Surrogate-model predictions

We ran ML-estimated r²SCAN+rVV10 on R-3m GeSb2Te4(0001) on R-3m RbLaS2(0001) and found that its work of separation per unit area is 0.25 J m-2.
When rhombohedral barium hexafluoronickelate(IV) (10-10) on zinc-blende boron nitride (100) is calculated with ML-estimated r²SCAN+rVV10, the work of separation per unit area is 2.56 J m-2.